Estimates, from a fitted model

For each compound: ML-estimated bandgap [eV]; ML-estimated bulk modulus [GPa]
Si0.7Sn0.3 is 0.77, 76
Ba2O11V2W2 is 1.8, 85
In2SiAg2O6 (Cc) is 2.7, 117
GaP0.8Sb0.2 (F-43m) is 1.8, 80
Hg0.8Ca0.2O (Pnma) is 2.3, 56
SrTm2ZnO5 is 4.8, 139
Nb2Tl3.68K0.32S11 (P-1) is 1.7, 22.6
P0.08Ba0.92LaAgSe3 is 2.2, 46.2
Tb2CuB4O10 is 3.2, 152
Sb3Pb4S8Cl is 1.5, 33.6
Er2Ba3P4Se16 (Pbcn) is 2.2, 28.9
In2Te1.71S1.29 is 1.5, 23.7
KPrSiS4 (P21) is 3.5, 27.2
Hg7.5P2.4As1.6Cl6 is 2.1, 29.0
Zr0.6Si0.4H4 is 3.2, 44.5
BrRu(PO4)2 is 1.6, 29.4